PdPt2Ga2 [C2/m] was studied in ML-r²SCAN, where its interband part of Im ε(ω) at a photon energy of 1.5 eV equals 21.
Within ML-r²SCAN, Li3Mg14Mn2Zn12Co4 [I4/mmm] is found to have an interband part of Im ε(ω) at a photon energy of 1.5 eV of 31.
Within ML-r²SCAN, P₄Mg₂In₅ [C2/m, No. 12] is found to have an interband part of Im ε(ω) at a photon energy of 1.5 eV of 10.
Within ML-r²SCAN, Pt2N [Cmc21] is found to have an interband part of Im ε(ω) at a photon energy of 1.5 eV of 28.